# Estimates from a network trained on simulations for real and hypothetical materials (not simulated directly)

We ran ML-r2SCAN+rVV10 with HSE06 band edges on tetragonal silver gallium sulfide (110) with an orthorhombic strontium metavanadate (100) overlayer and found that its valence offset (film less substrate) is -3.5 eV.
When trigonal zirconium diselenide (0001) with a cubic boron arsenide (100) overlayer, coincidence cell 2 is calculated with ML-r2SCAN+rVV10 with HSE06 band edges, the valence offset (film less substrate) is 0.4 eV.
We ran ML-r2SCAN+rVV10 with HSE06 band edges on P42/mmc PtS(001) on Pm-3m BaSnO3(100) and found that its valence offset (film less substrate) is 0.4 eV.
We ran ML-r2SCAN+rVV10 with HSE06 band edges on trigonal praseodymium oxysulfide (01-11) with an anti-Ruddlesden-Popper Ca4P2O(110) overlayer (remark: 4f levels left out) and found that its valence offset (film less substrate) is 2.4 eV.
We ran ML-r2SCAN+rVV10 with HSE06 band edges on rhombohedral nickel titanate (0001) with a cubic LuNiSb(110) overlayer and found that its valence offset (film less substrate) is 3.4 eV.
We ran ML-r2SCAN+rVV10 with HSE06 band edges on I41/a SrMoO4(112) on I-42m Cu2CdGeTe4(001) and found that its valence offset (film less substrate) is -3.9 eV.
We ran ML-r2SCAN+rVV10 with HSE06 band edges on Pa-3 FeS2(100) on P63/mmc WSe2(0001) and found that its valence offset (film less substrate) is -1.2 eV.
We ran ML-r2SCAN+rVV10 with HSE06 band edges on Fm-3m NaBr(100) on F-43m BN(110), fit 2 and found that its valence offset (film less substrate) is 0.9 eV.
When hexagonal tungsten diselenide (0001) with a sulvanite-type copper vanadium selenide (110) overlayer is calculated with ML-r2SCAN+rVV10 with HSE06 band edges, the valence offset (film less substrate) is 0.5 eV.
When tetragonal zinc gallium selenide (001) with a cubic strontium zirconate (100) overlayer, coincidence cell 2 is calculated with ML-r2SCAN+rVV10 with HSE06 band edges, the valence offset (film less substrate) is -1.5 eV.
When Fm-3m KF(100) on Fm-3m LiF(100) is calculated with ML-r2SCAN+rVV10 with HSE06 band edges, the valence offset (film less substrate) is 0.6 eV.
We ran ML-r2SCAN+rVV10 with HSE06 band edges on cubic sodium chloride (100) with a trigonal CaCd2Sb2(0001) overlayer and found that its valence offset (film less substrate) is 4.3 eV.
When I4/mmm SnF4(001) on Fm-3m SrO(100) is calculated with ML-r2SCAN+rVV10 with HSE06 band edges, the valence offset (film less substrate) is -4.6 eV.
When chalcopyrite magnesium germanium phosphide (110) with a tetragonal palladium(II) selenide (001) overlayer is calculated with ML-r2SCAN+rVV10 with HSE06 band edges, the valence offset (film less substrate) is 0.2 eV.
When C2/c Nb2O5(100) on P63mc ZnO(0001)B, fit 4 is calculated with ML-r2SCAN+rVV10 with HSE06 band edges, the valence offset (film less substrate) is -0.6 eV.
When orthorhombic distrontium germanide (100) with a cubic zinc aluminate (110) overlayer is calculated with ML-r2SCAN+rVV10 with HSE06 band edges, the valence offset (film less substrate) is -4.4 eV.
When rhombohedral potassium lutetium sulfide (0001) with a fluorite calcium fluoride (110) overlayer is calculated with ML-r2SCAN+rVV10 with HSE06 band edges, the valence offset (film less substrate) is -5.0 eV.
We ran ML-r2SCAN+rVV10 with HSE06 band edges on Pnma YScO3(001) on Pm-3m SrTiO3(110) and found that its valence offset (film less substrate) is 0.1 eV.
We ran ML-r2SCAN+rVV10 with HSE06 band edges on I41/amd SrCu2O2(101) on P21/m V2O5(001) and found that its valence offset (film less substrate) is 1.6 eV.
When Pca21 CoAsS(100) on F-43m AlP(110) is calculated with ML-r2SCAN+rVV10 with HSE06 band edges, the valence offset (film less substrate) is 0.2 eV.
When P-43m Cu3TaTe4(110) on P3221 SiO2(10-10) is calculated with ML-r2SCAN+rVV10 with HSE06 band edges, the valence offset (film less substrate) is 4.0 eV.
When F-43m ErNiSb(110) on P-3m1 SrZn2N2(0001) is calculated with ML-r2SCAN+rVV10 with HSE06 band edges (remark: 4f levels left out), the valence offset (film less substrate) is 1.0 eV.
We ran ML-r2SCAN+rVV10 with HSE06 band edges on tetragonal Si3Ge(210) [diamond structure (310)] with a tetragonal scandium phosphate (100) overlayer and found that its valence offset (film less substrate) is -4.7 eV.
When tetragonal CuBSe2(110) with an orthorhombic AlGaN2(010) [wurtzite (10-10)] overlayer is calculated with ML-r2SCAN+rVV10 with HSE06 band edges, the valence offset (film less substrate) is -1.8 eV.
We ran ML-r2SCAN+rVV10 with HSE06 band edges on monoclinic arsenic telluride (001) with a cubic lead titanate (110) overlayer and found that its valence offset (film less substrate) is -1.6 eV.
When AlScP2(001) [P-4m2] [zincblende (100)] with an orthorhombic calcium titanate (010) overlayer is calculated with ML-r2SCAN+rVV10 with HSE06 band edges, the valence offset (film less substrate) is -2.6 eV.
We ran ML-r2SCAN+rVV10 with HSE06 band edges on rhombohedral Bi2Te2S(0001) with a cubic iron monosilicide (100) overlayer and found that its valence offset (film less substrate) is 0.2 eV.
When orthorhombic Sr3Sn2O7(100) with a cubic silicon(100) overlayer is calculated with ML-r2SCAN+rVV10 with HSE06 band edges, the valence offset (film less substrate) is 3.6 eV.
When cubic strontium fluoride (110) with a tetragonal cadmium tin arsenide (110) overlayer is calculated with ML-r2SCAN+rVV10 with HSE06 band edges, the valence offset (film less substrate) is 5.3 eV.
When cubic xenon(111) with a monoclinic ScAl3N4(010) [wurtzite (11-20)] overlayer is calculated with ML-r2SCAN+rVV10 with HSE06 band edges, the valence offset (film less substrate) is 2.2 eV.
We ran ML-r2SCAN+rVV10 with HSE06 band edges on monoclinic arsenic telluride (001) with a cubic strontium fluoride (111) overlayer and found that its valence offset (film less substrate) is -4.6 eV.
We ran ML-r2SCAN+rVV10 with HSE06 band edges on F-43m BAs(110) on Fd-3m Si(100), fit 2 and found that its valence offset (film less substrate) is 0.0 eV.